{"compound": "Pd2Pt2Au3", "space_group": "C2/m", "method": "ML-r²SCAN", "DOS(E_F) [per eV per atom]": 0.80}
{"compound": "VRu2Rh8Ir", "space_group": "P4/mmm", "method": "ML-r²SCAN", "DOS(E_F) [per eV per atom]": 0.95}
{"compound": "Ca2Ge3Pd5", "space_group": "Ibam", "method": "ML-r²SCAN", "DOS(E_F) [per eV per atom]": 0.448}
{"compound": "HfNSbTi", "space_group": "P-3m1", "method": "ML-r²SCAN", "DOS(E_F) [per eV per atom]": 0.388}
{"compound": "PbS6Zr3", "space_group": "P6_3/mcm", "method": "ML-r²SCAN", "DOS(E_F) [per eV per atom]": 0.373}
{"compound": "AgCaO2", "space_group": "Cmme", "method": "ML-r²SCAN", "DOS(E_F) [per eV per atom]": 0.195}
{"compound": "CrP2Si", "space_group": "R-3m", "method": "ML-r2SCAN+rVV10", "DOS(E_F) [per eV per atom]": 0.219}
{"compound": "STaNbW", "space_group": "F-43m", "method": "ML-r²SCAN", "DOS(E_F) [per eV per atom]": 0.479}
{"compound": "CrIr5Al4", "space_group": "P4/mmm", "method": "ML-r²SCAN", "DOS(E_F) [per eV per atom]": 0.230}
{"compound": "As2HfMg", "space_group": "R-3m", "method": "ML-r²SCAN", "DOS(E_F) [per eV per atom]": 0.143}
{"compound": "BiFe", "space_group": "P6_3/mmc", "method": "ML-r²SCAN", "DOS(E_F) [per eV per atom]": 0.587}
{"compound": "Cd2GeSr3", "space_group": "Cmcm", "method": "ML-r²SCAN", "DOS(E_F) [per eV per atom]": 0.502}
{"compound": "Al3GdPt4Sr2", "space_group": "R3m", "method": "ML-r²SCAN", "DOS(E_F) [per eV per atom]": 0.506}
{"compound": "Ba2Sr6Y3TiNb3", "space_group": "I4/mmm", "method": "ML-r²SCAN", "DOS(E_F) [per eV per atom]": 0.86}
{"compound": "La3Rh9Sb3Si2", "space_group": "P6_3mc", "method": "ML-r²SCAN", "DOS(E_F) [per eV per atom]": 0.428}
{"compound": "Au8Ba3Bi", "space_group": "R3m", "method": "ML-r²SCAN", "DOS(E_F) [per eV per atom]": 0.320}